Estimates for ideal, clean interfaces

[ML-r2SCAN+rVV10] Ba₂Nb₅O₉(001) (P4/mmm) grown on HfRu(100) (Pm3̄m): work of separation = 2.4 J/m²
[ML-r2SCAN+rVV10] Pm-3m BaNbO3(110) on I-42d CuGaSe2(101) (remark: this method failed a lab check: work of separation): work of separation = 0.9 J/m²
[ML-r2SCAN+rVV10] Li(110) (Im3̄m) grown on ZnV₂O₆(101̄) (C2/m) (remark: this method failed a lab check: work of separation): work of separation = 2.8 J/m²
[ML-r2SCAN+rVV10] ZrMo₂(100) (Fd3̄m) grown on PtSi(100) (Pnma): work of separation = 4.3 J/m²
[ML-r2SCAN+rVV10] Fm-3m LaMg3(100) on Cmcm ZrSi(111): work of separation = 1.9 J/m²
[ML-r2SCAN+rVV10] Cu₃Sn(021) (Pmmn) grown on YGa₂(101̄1) (P6/mmm): work of separation = 2.2 J/m²
[ML-r2SCAN+rVV10] La₂O₂S(0001) (P3̄m1) grown on BaTe(100) (Fm3̄m): work of separation = 0.6 J/m²
[ML-r2SCAN+rVV10] Sc₃InN(100) (Pm3̄m) grown on SmSF(001) (P4/nmm) (remark: this method failed a lab check: work of separation): work of separation = 1.9 J/m²
[ML-r2SCAN+rVV10] Ag(100) (Fm3̄m) grown on Ni₂B(110) (I4/mcm): work of separation = 2.8 J/m²
[ML-r2SCAN+rVV10] Au(100) (Fm3̄m) grown on Ti₅Te₄(100) (I4/m): work of separation = 1.2 J/m²
[ML-r2SCAN+rVV10] Re(0001)–rhenium diboride-type ReB₂(112̄0) interface (remark: this method has passed no lab check, and failed one on pairs that react): work of separation = 5.5 J/m²
[ML-r2SCAN+rVV10] CdP₂(010) (Pna2₁) grown on TeO₃(011̄2) (R3̄c): work of separation = 2.2 J/m²